Output of a DFT surrogate for known or invented materials (not calculations):

| Compound | Space group | System | Functional | Result |
|---|---|---|---|---|
| Mg7Hg7TeSe14S7 | P1 | at 300 K | ML-r²SCAN+rVV10 | lattice thermal conductivity κ_l in the absence of isotopic disorder 0.58 W/(m·K) |
| monoclinic Cu2MoSiSeS3 | Cm | at a temperature of 300 K | ML-DFT-r2SCAN | lattice thermal conductivity κ_l in the absence of isotopic disorder 8.3 W/(m·K) |
| monoclinic C8H10N4 | P21/c | at a temperature of 300 K | ML-DFT-r2SCAN | lattice thermal conductivity κ_l in the absence of isotopic disorder 1.95 W/(m·K) |
| Li4Mg2GeSe2 | P-3m1 | - | ML-r²SCAN+rVV10 | isotopically pure average lattice thermal conductivity at 300 K (r2SCAN, BTE) 3.7 W/(m·K) |
| orthorhombic BaDyAgSe3 | Cmcm | temperature: 300 | ML-r²SCAN+rVV10 | isotopically pure average lattice thermal conductivity at 300 K (r2SCAN, BTE) 1.69 W/(m·K) |
| triclinic V9Se8 | P1 | at a temperature of 300 K | ML-DFT-r2SCAN | lattice thermal conductivity κ_l in the absence of isotopic disorder 5.5 W/(m·K) |
| rhombohedral Rb2NiNp3O12 | R-3m | temperature: 300 | ML-DFT-r2SCAN | isotopically pure average lattice thermal conductivity at 300 K (r2SCAN, BTE) 2.00 W/(m·K) |
| tetragonal Ag2MnSiS4 | I-42m | - | ML-r²SCAN+rVV10 | isotopically pure average lattice thermal conductivity at 300 K (r2SCAN, BTE) 0.85 W/(m·K) |
| rhombohedral Ga4B6S15 | R3 | - | ML-DFT-r2SCAN | isotopically pure average lattice thermal conductivity at 300 K (r2SCAN, BTE) 4.3 W/(m·K) |
| monoclinic MnBO3 | P21/m | at a temperature of 300 K | ML-r²SCAN+U | lattice thermal conductivity κ_l in the absence of isotopic disorder 15.5 W/(m·K) |
| orthorhombic MnTl2O5 | Cmcm | at a temperature of 300 K | ML-r²SCAN+U | lattice thermal conductivity κ_l in the absence of isotopic disorder 2.91 W/(m·K) |
| orthorhombic Mn2Zn5SiO10 | Pnma | at a temperature of 300 K | ML-r²SCAN+U | lattice thermal conductivity κ_l in the absence of isotopic disorder 4.5 W/(m·K) |
| monoclinic AlSbO4 | P21/c | at a temperature of 300 K | ML-DFT-r2SCAN | lattice thermal conductivity κ_l in the absence of isotopic disorder 27.1 W/(m·K) |
| tetragonal Zn2Cd3TeS4 | I-4m2 | at a temperature of 300 K | ML-r²SCAN+rVV10 | lattice thermal conductivity κ_l in the absence of isotopic disorder 4.3 W/(m·K) |
| trigonal Ba3Ca2O5 | P-3m1 | at a temperature of 300 K | ML-DFT-r2SCAN | lattice thermal conductivity κ_l in the absence of isotopic disorder 2.22 W/(m·K) |
| orthorhombic Mg2ZnGeSe2S2 | Fmm2 | - | ML-DFT-r2SCAN | isotopically pure average lattice thermal conductivity at 300 K (r2SCAN, BTE) 6.5 W/(m·K) |